This document contains no calculations or measurements, only machine-learned estimates of what each named method would give. Some random noise has been added.

System: an interstitial Li atom at the Zr2Si/Si(111) interface (remark: an idealized interface); functional: ML-predicted r²SCAN; segregation energy (negative when the best interface site is more stable than a site inside the semiconductor): -0.4 eV.
For substitutional Re on the Be site next to the Ru interstitial in wurtzite BeO (P63mc), the ML-predicted HSE06 E_bind (neutral pair from neutral constituents, isolated defects minus complex) is about 0.1 eV.
The E_bind (positive if bound) for neutral defects for the complex formed by substitutional selenium on the arsenic site and chromium at an interstitial site in cubic gallium(III) arsenide, according to ML-predicted HSE06, is 0.2 eV.
Result for Zn_Ge–La_Si in zinc-blende SiGe (ordered alloy), ML-predicted HSE06 level, pairing energy for neutral defects (positive = bound): 1.4 eV.
Our ML-predicted HSE06 estimate of the sequential binding energy (energy with which the preformed neutral cluster holds one further neutral interstitial) for the complex formed when the Nb interstitial joins a single Se2V defect in diamond cubic silicon (Fd-3m) is 2.01 eV.
Result for 1L-WS2 containing a vacancy left by a missing W atom and an adsorbed Zn atom as nearest neighbours (remark: all defects neutral), ML-predicted HSE06 level, pair binding energy: 4.1 eV.
For a film of Nb(110) on HfO2(101) (tetragonal zirconia type) with a sheet density of 5.9e14 B atoms per cm² at the interface (remark: not checked against measurements), the ML-predicted r²SCAN relaxed work of adhesion is 1.2 J/m^2.
